Estimates for ideal, clean interfaces

formula	functional	remark	interface separation energy [J m⁻²]
tetragonal CuAl₂(101)/cubic ZrOS(110) stack	ML-predicted r2SCAN+rVV10	this method failed a lab check: work of separation	1.16
bcc Na(110)/rhombohedral GaF₃(011̄2) stack	ML-predicted r2SCAN+rVV10	this method failed a lab check: work of separation	1.82